Calculated results with some random noise added

crystal & symmetry & system & functional & remark & result \\
\hline
monoclinic HfO2 & - & Ta_Hf substitutional defect with the Y_Hf substitutional defect as its nearest neighbour & approximate HSE06 & - & binding energy (attraction positive) for Ta_Hf(+1) + Y_Hf(0) → Ta_Hf–Y_Hf(+1) 0.08 eV \\
Sc2O3 & - & Ga in interstitial configuration [+3], bixbyite & approximate HSE06 & - & kinetic barrier to long-range diffusion (in all three dimensions) 1.12 eV \\
La2O3 & - & interstitial Ta [+2], hexagonal, unpaired electrons: 3 & approximate r2SCAN & - & rate-limiting migration barrier (within the (0 0 1) plane) 2.03 eV \\
zinc-blende ZnS & - & Zn vacancy beside a Cl_S substitution & approximate HSE06 & the host may rearrange around Cl_S–v_Zn(+1) & (+1/-1) level measured from the valence band maximum 1.02 eV \\
quartz (SiO2) & P3221 & C at a site normally held by Si as a nearest neighbour of a single C atom replacing Si & approximate HSE06 & C_Si–C_Si(0) may not be converged; the host may rearrange around C_Si–C_Si(-1) & 0/-1 ionization level above the VBM 6.15 eV \\
AlAs & - & Sb_int carrying total charge -1, zinc-blende & approximate HSE06 & In r2SCAN a form with the displaced host atom further from the guest, or the host further rearranged, lies up to 0.6 eV below the lowest compact form & hopping barrier for long-range diffusion (in all three dimensions) 0.76 eV \\
wurtzite ZnO & P63mc & N at a site normally held by O immediately neighbouring substitutional Sn on the Zn site & approximate HSE06 & - & energy lowering upon pairing, N_O(-1) + Sn_Zn(+2) → N_O–Sn_Zn(+1) 1.94 eV \\
wurtzite GaN & - & nearest-neighbor pair of the N vacancy and B at a Ga site & approximate HSE06 & - & equilibrium binding energy at mid-gap 0.48 eV \\